{"compound": "Li6O10Te2Zn9", "space_group": "P6_5, hexagonal", "method": "ML-DFT-r2SCAN", "conduction-band polaron mass [m0]": 0.331}
{"compound": "O7SnV2", "space_group": "Pa-3, cubic", "method": "ML-DFT-r2SCAN", "conduction-band polaron mass [m0]": 4.5}
{"compound": "ZnIn2S2Se2", "space_group": "C2", "method": "ML-r2SCAN+rVV10 and r2SCAN", "conduction-band polaron mass [m0]": 0.193}
{"compound": "KErO2", "space_group": "R-3m", "method": "ML-DFT-r2SCAN", "conduction-band polaron mass [m0]": 1.14}
{"compound": "Ca7F48Li8MgNd8", "space_group": "R3, rhombohedral", "method": "ML-DFT-r2SCAN", "conduction-band polaron mass [m0]": 14.0}
{"compound": "BiTe3Y", "space_group": "Ama2, orthorhombic", "method": "ML-r2SCAN+rVV10 and r2SCAN", "conduction-band polaron mass [m0]": 0.46}
{"compound": "Ca3Ga2O12Ti3", "space_group": "Ia-3d, cubic", "method": "ML-DFT-r2SCAN", "conduction-band polaron mass [m0]": 6.0}
{"compound": "HoLiS2", "space_group": "P3m1", "method": "ML-DFT-r2SCAN", "conduction-band polaron mass [m0]": 0.99}